Learned estimates of DFT results for known or invented materials (not simulated directly)

## triclinic KRbCr2P4Se14 in P-1, (10-1) facet, from the bulk band edges
ML-r²SCAN+rVV10 results
ionization potential: 5.23 eV

## film of Ni3Ir on amorphous Al2O3, with 7 interfacial O atoms per nm²
ML-r²SCAN results
remark: a learned potential made the glass; this method failed a lab check
effective work function: 6.01 eV